Values estimated by a neural network (not calculations)

ML-r2SCAN+U gives K2CoCl2F2 (space group C2/m) a splitting between the top valence band and the next same-spin band of 0.05 eV.
ML-r²SCAN gives GaCuF5 (space group C2/c) a splitting between the top valence band and the next same-spin band of 0.31 eV.
ML-r2SCAN+U gives MgCoGd4O8 (space group R3m) a splitting between the top valence band and the next same-spin band of 0.02 eV.
ML-r2SCAN+U gives MnAs4O12 (space group P21) a splitting between the top valence band and the next same-spin band of 0.00 eV.
ML-r²SCAN predicts that RuMgI6 (space group I213) has a splitting between the top valence band and the next same-spin band of 0.05 eV.
ML-r²SCAN predicts that IrFeBa2O6 (space group P212121) has a splitting between the top valence band and the next same-spin band of 0.00 eV.
ML-r2SCAN+U predicts that RaCuFeF7 (space group C2) has a splitting between the top valence band and the next same-spin band of 0.02 eV.
ML-r2SCAN+U gives MoP4O12 (space group I4/mmm) a splitting between the top valence band and the next same-spin band of 0.00 eV.
ML-r2SCAN+U+rVV10 gives Cs2RbCrBr6 (space group Cm) a splitting between the top valence band and the next same-spin band of 0.01 eV.
ML-r²SCAN predicts that Cu3KF8 (space group C2/m) has a splitting between the top valence band and the next same-spin band of 0.08 eV.
ML-r2SCAN+U predicts that CrPdF6 (space group R-3) has a splitting between the top valence band and the next same-spin band of 0.12 eV.
ML-r2SCAN+U predicts that NiBaO3 (space group P63/mmc) has a splitting between the top valence band and the next same-spin band of 0.00 eV.
ML-r2SCAN+U gives Fe7Al(PO4)8 (space group P1) a splitting between the top valence band and the next same-spin band of 0.04 eV.
ML-r2SCAN+U gives Al2FeInO6 (space group P21/c) a splitting between the top valence band and the next same-spin band of 0.00 eV.
ML-r2SCAN+rVV10 gives V3Ba5SbO14 (space group Pc) a splitting between the top valence band and the next same-spin band of 0.01 eV.
ML-r2SCAN+U predicts that VGaO3 (space group Cmcm) has a splitting between the top valence band and the next same-spin band of 0.01 eV.
ML-r²SCAN gives CuCa2TeO6 (space group I4/mmm) a splitting between the top valence band and the next same-spin band of 0.42 eV.
ML-r2SCAN+U gives NiCr3O6H6Cl2 (space group R-3m) a splitting between the top valence band and the next same-spin band of 0.00 eV.
ML-r2SCAN+rVV10 gives ScCeTl2S4 (space group P2/m) a splitting between the top valence band and the next same-spin band of 1.28 eV.
ML-r2SCAN+U gives Cr2PO4Br (space group P21/c) a splitting between the top valence band and the next same-spin band of 0.00 eV.
ML-r²SCAN gives HfCuNaSe3 (space group Pnma) a splitting between the top valence band and the next same-spin band of 0.04 eV.
ML-r²SCAN gives MgCuF6 (space group P-31c) a splitting between the top valence band and the next same-spin band of 0.01 eV.
ML-r²SCAN gives Mo4WMg5Ca10O30 (space group C2/m) a splitting between the top valence band and the next same-spin band of 0.01 eV.
ML-r2SCAN+U predicts that Cu2CoY3V6O24 (space group R3) has a splitting between the top valence band and the next same-spin band of 0.01 eV.